Estimates, from a fitted model

ML-estimated average volume per atom [Å³]
Na4MgB6S6O6 is 16.87
Hg3CuClNO3 is 17.11
K2Mn3Ag4N12O24 is 13.41
Tb3Se4O12F is 15.61
LaSi4Os4 is 16.02
Na3BaPCO7 is 13.29
LiY(SeO4)2 is 12.27
Na2Ge3O8 is 11.45